Predictions of a model fitted to DFT for possibly hypothetical materials (not first-principles results)

crystal, symmetry, case, method, remark, result
ZnCuNi4AgPt4, "C2/m, monoclinic", -, ML-r2SCAN, -, resistivity times mean free path along worst axis 14.1 ×10⁻¹⁶ Ω m²
LaSc2Ti2Si3, I4/mmm, -, ML-r2SCAN, -, absorption of a small sphere in water (700 to 1350 nm) 5.16 μm²/μm³
Ba2Sb2O7, Fd-3m, -, ML-HSE06, -, refractive index 2.02
Ca6In2N, "Fm-3m, cubic", -, ML-r2SCAN, -, longitudinal sound speed 4.49 km/s
BaNiPtSi2, "I-4m2, tetragonal", -, ML-r2SCAN, -, lowest plasmon 12.4 eV
Si16Ru15PtAu14, "P3221, trigonal", -, ML-r2SCAN, -, density 12.0 g/cm³
C10H18Cu2N4O10, P-1, "(010) surface, from the bulk band edges", ML-HSE06, -, electron affinity 2.88 eV
Sr2ZrGeO6(001) surface, "I4/m, tetragonal", from the bulk band edges, ML-r2SCAN, -, electron affinity 0.40 eV
Ba2Fe2P2Ta, "C2/m, monoclinic", -, ML-r2SCAN, -, Young's modulus 67 GPa
TaSbMo3O14, R-3m, -, ML-r2SCAN, -, strongest infrared line's intensity 10063 km/mol
CsDyCaTe3, "Cmcm, orthorhombic", -, ML-r²SCAN+rVV10, 4f levels left out, gap slope with pressure -104 meV/GPa
Lu3In2IrO9, "R-3, rhombohedral", -, ML-r2SCAN, -, Debye temperature 366 K
Ca3MoO6, P-1, -, ML-r2SCAN, -, electron density of states mass 3.0 m_e
CoPdMg2, "P4/mmm, tetragonal", -, ML-r2SCAN, -, resistivity times mean free path along best axis 13.8 ×10⁻¹⁶ Ω m²
CuGaAlO4, Imma, -, ML-r²SCAN+U+rVV10, -, largest atomic moment 0.72 μB
Ca2MnAs2, "Ibam, orthorhombic", -, ML-r²SCAN+rVV10 and PBEsol+U, -, total infrared intensity 1467 km/mol
ZrTiMn10Al3Fe3, R3m, -, ML-r2SCAN, -, net magnetic moment 0.027 μB per atom
Tl2BeGeSe4, "I-42m, tetragonal", -, ML-r²SCAN+rVV10, -, distance to the next valence band 0.591 eV
molybdenum ditelluride (MoTe2), "P-6m2, hexagonal", "Ta incorporated on the Mo sublattice, in the growth limit that most favours this defect", ML-r²SCAN+rVV10 with HSE06 band edges, further charges may be stable, formation energy with Fermi level at valence band top (charge +1) 0.46 eV
In(HF)2(AsF6)F2, "P21/c, monoclinic", -, ML-r2SCAN, -, r2SCAN gap without the coupling 5.56 eV
Zn2NiV3O8, "C2, monoclinic", -, ML-r²SCAN+U, -, distance to the next valence band of its spin 0.031 eV
Y3Rh4As4, "Immm, orthorhombic", -, ML-r2SCAN, -, resistivity times mean free path along worst axis 44.2 ×10⁻¹⁶ Ω m²
BaBe2Se2, "Pnma, orthorhombic", -, ML-r2SCAN, -, ionic permittivity 6.1
Y5Si2Sn2, "Cmce, orthorhombic", -, ML-r2SCAN, -, mean sound speed 3.01 km/s